Estimates, from a fitted model

Columns: ML-estimated lattice constant [nm]; ML-estimated melting temperature [K]
Pr9Sb16Br3 (P63/m, hexagonal) is 0.931 1509
P4/mbm Sm2Cu2P is 0.696 1455
IrHfGe5 (P4/mmm, tetragonal) is 0.4999 1347
Au0.4Pd0.6Te2 (P-3m1, trigonal) is 0.4110 940
Na0.98Fe0.1Co0.9O2 (R-3m, rhombohedral) is 0.2979 1657
Rb2Ir0.7Sn0.3Cl6 (Fm-3m, cubic) is 1.093 727
Ba2MnLi2Se2O2 (I4/mmm, tetragonal) is 0.4390 1529
P63/mmc GdCu0.12In1.88 is 0.765 1353
CoMn2O4 (Fd-3m, cubic) is 0.812 1851
ordered Cd0.5Mg0.5HfS3 (R-3, rhombohedral) is 0.668 1569
Cu0.01Bi2Se0.36S2.64 (R-3m, rhombohedral) is 0.4300 1018
WHo3LaO9 (P63, hexagonal) is 0.884 2233
Ga3Y (Pm-3m, cubic) is 0.4308 1279
CdPd2La2 (P4/mbm, tetragonal) is 0.792 1283
P-421m Sr2FeSi2Se7 is 0.974 1232
Mn4Mg3Si3SeO12 (P-43n, cubic) is 0.877 1749
Yb0.97Lu0.03 (P4132, cubic) is 0.709 1056
Nb2Ge0.9As0.1C (P63/mmc, hexagonal) is 0.3231 2311
I4/mmm CaLuCoO4 is 0.3955 1978
CsCa0.9Tm0.1Br2.4I0.6 (Pm-3m, cubic) is 0.659 1078
CaAu0.0197Ni1.9503As2 (I4/mmm, tetragonal) is 0.4129 1494
P63mc Na5.94K0.06HgSe4 is 0.979 1105
Y2.3SiNi0.5In0.7S7 (P63, hexagonal) is 1.013 1511
Cr2Ti3Sr3O12 (P-62m, hexagonal) is 0.852 2088
Ta2Hf (Fd-3m, cubic) is 0.5928 2568
Fm-3m Ba2CaNi6Os is 0.810 1242
Ho0.06Zr0.94 (P63/mmc, hexagonal) is 0.5036 1786
CuCrNaF6 (P42/mnm, tetragonal) is 0.5939 1053
KPb0.95Sn0.05 (I41/acd, tetragonal) is 1.260 756
P4/nmm YRuPS is 0.3953 1806
NaRb5.9Cs0.1TaO6 (R-3m, rhombohedral) is 0.954 1055
ZrAl1.84Cu0.16 (Fd-3m, cubic) is 0.749 1767